Machine-learning estimates, not calculations

Calculations on Ta(i) [0] in garnet Y3Al5O12 with estimated r2SCAN yield a migration enthalpy of 1.08 eV.

Calculations on a vanadium atom occupying a Si lattice site adjacent to a Ge atom occupying a Si lattice site in zincblende carborundum with estimated DFT-HSE06 (remark: shallow levels aren't counted) yield an E(0/−) - E$_{VBM}$ of 2 eV.

With estimated HSE06, we obtain for the H interstitial with Be at an interstitial site as its nearest neighbour in germanium a binding energy in the neutral charge state of 1.67 eV.

Calculations on a complex of a B_C substitution and Ti substituting for C in diamond (C) with ML-HSE06 yield an equilibrium binding energy at the valence band's top of 2.34 eV.

With ML-estimated HSE06, we obtain for a complex of the Ge_Ti substitutional defect and Be occupying one Ti site at nearest-neighbour separation in anatase TiO2 (remark: shallow levels aren't counted) a transition level above valence band (+1/0) of 0.81 eV.

Calculations on an interstitial Co atom immediately neighbouring substitutional C on the Ga site in zinc-blende GaSb with surrogate HSE06 (remark: shallow levels aren't counted) yield a +2/0 level relative to the VBM of 0.2 eV.

Calculations on Na at a Hf site next to substitutional Ti on the Zr sublattice in HfZrO4 (space group Pc) (an ordered alloy) with ML-estimated HSE06 yield a binding energy of the pair in charge state -4 of -0.32 eV.

Calculations on the Au_Si substitutional defect with the Co interstitial as its nearest neighbour in silicon with ML-HSE06 yield a binding energy evaluated at mid-gap of 0.93 eV.

Calculations on interstitial C atoms in the +4 charge state in bixbyite In2O3 with ML-predicted r2SCAN yield a migration enthalpy of 1.7 eV.

Calculations on the nearest-neighbour pair of a single Sn atom replacing In and interstitial Fe in InGaZnO4 (space group P2/m) (an ordered alloy) with estimated HSE06 yield a binding energy (attraction positive) for Sn_In(+1) + Fe_i(+1) → Sn_In–Fe_i(+2) of -0.45 eV.

Calculations on Na substituting for Ga in the first coordination shell of a single Mn interstitial in zinc-blende GaP with ML-estimated HSE06 (remark: shallow levels aren't counted) yield a transition level above valence band (-1/-2) of 2.13 eV.

Calculations on an extra Cu atom between lattice sites as a nearest neighbour of a single Al atom replacing Hf in m-HfO2 with ML-HSE06 (remark: shallow levels aren't counted) yield a ε(+1/0) referenced to the valence band edge of 2.87 eV.

With estimated HSE06, we obtain for the Fe_i-O_i pair in zincite (ZnO) a pair binding energy (Fe_i(+1) + O_i(0) → Fe_i–O_i(+1)) of 0.42 eV.

Calculations on a B atom occupying a Ti site next to a Cd atom occupying a Ti site in tetragonal SrTiO3 (space group I4/mcm) with ML-predicted HSE06 (remark: shallow levels aren't counted) yield a transition level above valence band (-1/-3) of 1.03 eV.

Calculations on C at a site normally held by O adjacent to one C atom in place of a host O atom in theta-Al2O3 (space group C2/m) with ML-HSE06 (remark: shallow levels aren't counted) yield a +4/+3 level, VBM-referenced of 1.07 eV.

Calculations on a single Mn interstitial next to substitutional Ag on the Ge site in zinc-blende SiGe (space group F-43m) (an ordered alloy) with ML-HSE06 (remark: shallow levels aren't counted) yield a transition level above valence band (0/-1) of 0.87 eV.

Calculations on interstitial As atoms, q = +5 in GeO2 (space group P3121) (α-quartz) with ML-estimated r2SCAN yield a migration barrier of 1.47 eV.

With ML-HSE06, we obtain for an interstitial N atom with a single K atom replacing Ga as its nearest neighbour in wurtzite GaN a binding energy associated with K_Ga(+1) + N_i(+2) → K_Ga–N_i(+3) of 2 eV.

Calculations on tin substituting for silicon paired with a Zr_Si substitution in beta-Si3N4 (space group P63/m) with ML-predicted HSE06 (remark: shallow levels aren't counted) yield a 0/-2 level relative to the VBM of 3.99 eV.

With ML-HSE06, we obtain for a complex of Mo replacing a Ga atom and a Sb atom occupying a Ga site in β-Ga2O3 (space group C2/m) (remark: shallow levels aren't counted) a thermodynamic +4/+3 level above the valence band of 1.37 eV.

Calculations on a W atom occupying an Y site next to a vacancy on the Y site in bixbyite Y2O3 with ML-predicted HSE06 yield a binding energy with pair and constituents neutral of 7.36 eV.

Calculations on Hf on Zr's site next to P on Si's site in zircon (ZrSiO4) with surrogate HSE06 yield a fixed-charge binding energy (q = -2) of 0.25 eV.

Calculations on the Mn_Al-Ti_Al pair in wurtzite AlN with estimated HSE06 yield a binding energy with the Fermi level at mid-gap of 0.77 eV.

Calculations on a vacancy of S next to interstitial Mn in 2H-WS2 (space group P63/mmc) with ML-HSE06 (remark: shallow levels aren't counted) yield a position of the +1/0 level above the VBM of 1 eV.

Calculations on a complex of oxygen substituting for sulfur and a beryllium atom at an interstitial site in 2H-MoS2 (space group P63/mmc) with estimated HSE06 (remark: shallow levels aren't counted) yield a transition level for +2/+1 relative to the VBM of 0.85 eV.

Calculations on the Te_O substitutional defect and an empty O lattice site on neighbouring sites in alpha-quartz SiO2 with surrogate HSE06 yield a pair binding energy at total charge +2 of 1.9 eV.

With ML-predicted HSE06, we obtain for substitutional scandium on the hafnium sublattice next to a nitrogen atom at an interstitial site in zircon-type HfSiO4 a binding energy (attraction positive) for Sc_Hf(-1) + N_i(+2) → Sc_Hf–N_i(+1) of 1.4 eV.

With ML-HSE06, we obtain for a nearest-neighbor pair of substitutional Se on the N sublattice and a Nb_B substitution in c-BN a binding energy associated with Nb_B(0) + Se_N(+1) → Nb_B–Se_N(+1) of 0.75 eV.

Calculations on Co on interstitial sites, q = +1 in ZnS (space group F-43m) (zinc-blende) with estimated HSE06 yield a migration barrier of 0.62 eV.

With ML-estimated HSE06, we obtain for one F atom in place of a host O atom immediately neighbouring one W atom in place of a host Zr atom in monoclinic ZrO2 (remark: shallow levels aren't counted) a transition level above valence band (-1/-2) of 5.14 eV.

With ML-estimated r2SCAN, we obtain for vacancy-assisted As on Ni sites (with V_Ni) in NiSi2 (fluorite-type) a hopping barrier for long-range diffusion of 2.97 eV.